Properties predicted by machine learning for materials that may not exist (not simulated directly).

Within ML-r2SCAN+rVV10 with HSE06 band edges, the interface between Ru(0001) and rock salt-type CaO(110) is found to have a ΦBn of 2.23 eV.